{"formula": "Sr2Cd2As3", "sg": "C2/m, No. 12", "xc": "ML-r²SCAN+rVV10", "bulk modulus [GPa]": 52}
{"formula": "Sc5C4S", "sg": "C2/m, No. 12", "xc": "ML-DFT (r2SCAN)", "bulk modulus [GPa]": 139}
{"formula": "Ir6BeGa4Al", "sg": "P21, No. 4", "xc": "ML-DFT (r2SCAN)", "bulk modulus [GPa]": 242}
{"formula": "NaVPa2O4Cl8", "sg": "P-1", "xc": "ML-r²SCAN+rVV10", "bulk modulus [GPa]": 18.7}